Estimates, from a fitted model

For each compound: ML-estimated band gap [electronvolts]; ML-estimated formation enthalpy [eV/atom]; ML-estimated bulk modulus [GPa]; ML-estimated thermal conductivity [W/(m K)]
K₀.₉₅Li₀.₀₅LaSe₂, 3.11 -2.03 34.2 2.0
BiMnSbO6, 1.85 -1.63 129 2.9
ErGa₃S₆, 2.82 -1.29 53 1.3
ZnNd₆Cs₆As₆S₂₈, 2.44 -1.24 24.3 0.74
In₂₀.₇₂As₅.₂₈S₃₈, 2.21 -0.59 37.7 1.0
S₀.₈O₀.₂, 2.68 -0.32 9.3 2.4
ZnO₀.₅Se₀.₅, 2.34 -1.27 93 5.8
Ba₁.₈₁₂H₁.₈₅₈₈F₀.₇₅₉₂Br, 4.21 -2.01 34.1 1.6
Mg₃Sb₀.₃₉Bi₁.₆₁, 0.11 -0.37 40.7 1.2
MnCs₄P₂S₈, 3.00 -1.15 18.7 0.78
BrCa₅O₁₅Re₃, 3.23 -2.51 56 1.9
SrPbV₂O₈, 2.28 -2.27 64 2.2
GeO₁.₉S₀.₁, 4.66 -1.89 58 10
monoclinic Dy₃LaSe₆ (P2₁/m, #11), 1.60 -2.14 66 1.1
Mg₁.₆₃₈Zn₁.₀₉₂Al₀.₁₈N₂, 2.91 -0.79 124 6.2
hexagonal Bi₁₃S₁₆.₁₅O₀.₈₅Br₃ (P6₃, #173), 1.14 -0.44 35.8 0.53
IrI3, 1.47 -0.22 22.8 2.0
NaGeAs, 0.89 -0.35 38.1 2.8
Tl₃.₈Rb₀.₂CdI₆, 2.77 -0.70 15.1 0.26
VK₃Te₄, 1.23 -0.83 13.8 0.75
Rh₀.₀₈Ru₀.₉₂Se₁.₉, 0.78 -0.56 151 7.6
trigonal Hf₀.₂Ti₀.₈Se₂ (P3̄m1, #164), 0.09 -1.26 39.5 2.8
YAgSO, 2.63 -2.19 86 2.0
monoclinic NaTe (P2₁/c, #14), 1.17 -0.80 17.9 0.9